Surrogate-model predictions

Formula & Theory & Remark & Work of separation [J/m²] \\
\hline
cubic CoSi(110) grown on γ-Sr$_2$GeSe$_4$(010) & ML-predicted r²SCAN+rVV10 & this method failed a lab check: work of separation & 0.82 \\
CrB-type TaB(001) grown on trigonal GaPO$_4$(0001) & ML-predicted r²SCAN+rVV10 & this method failed a lab check: work of separation & 2.76 \\
orthorhombic Ru$_5$Si$_3$(010) grown on hexagonal GaN(10$\bar{1}$0) & ML-predicted r²SCAN+rVV10 & this method failed a lab check: work of separation & 2.49 \\
cubic InP(110) grown on c-BN(110) & ML-predicted r²SCAN+rVV10 & - & 0.28 \\
rhombohedral B$_{13}$C$_2$(0001) grown on fcc Pd(100) & ML-predicted r²SCAN+rVV10 & - & 4.45 \\
cubic ScAl$_3$(100) grown on tetragonal V$_3$B$_2$(201) & ML-predicted r²SCAN+rVV10 & - & 3.72 \\
cubic TiC(100) grown on cubic LaPt$_2$(100) & ML-predicted r²SCAN+rVV10 & - & 2.31 \\
P63/mmc Mg(0001) on I4/mmm Ca4As2O(001) & ML-predicted r²SCAN+rVV10 & this method failed a lab check: work of separation & 0.67 \\
orthorhombic PtGe(001) grown on fcc Rh(100) & ML-predicted r²SCAN+rVV10 & - & 3.65 \\
monoclinic Pt$_3$Si(11$\bar{1}$) grown on tetragonal ThOTe(001) & ML-predicted r²SCAN+rVV10 & this method failed a lab check: work of separation & 1.15 \\
NiAl(110) on RuO2(101) (rutile structure) & ML-predicted r²SCAN+rVV10 & this method has passed no lab check, and failed one on pairs that react & 2.96 \\
TaN(10$\bar{1}$1) [P$\bar{6}$m2] grown on hexagonal Tc(0001) & ML-predicted r²SCAN+rVV10 & - & 4.59 \\
rutile RuO$_2$(110) grown on bcc Cs(100) & ML-predicted r²SCAN+rVV10 & - & 1.86 \\
I4/mcm Co2B(110) on P6/mmm YSi2(11-20) & ML-predicted r²SCAN+rVV10 & - & 4.21 \\
cubic LaCd(100) grown on trigonal Nd$_2$O$_2$Se(01$\bar{1}$1) & ML-predicted r²SCAN+rVV10 & this method failed a lab check: work of separation & 1.45 \\
tetragonal CoPt(001) grown on rhombohedral Sr$_2$NI(10$\bar{1}$4) & ML-predicted r²SCAN+rVV10 & this method failed a lab check: work of separation & 1.19 \\